Machine-learning estimates for materials that may not exist (not calculations)

With ML-r²SCAN, we obtain for amorphous B<sub>0.58</sub>Fe<sub>0.14</sub>Si<sub>0.14</sub>H<sub>0.14</sub> (2.615 g/cc) (remark: a learned potential made the glass) a DC dielectric constant of 18.3.